Properties predicted by machine learning for materials that may not exist

compound  method  remark  electron barrier height [eV]
Fe(100)/1L-α-In₂Se₃ (octahedral In down)  ML-r2SCAN+rVV10 with HSE06 band edges  this method failed a lab check  0.00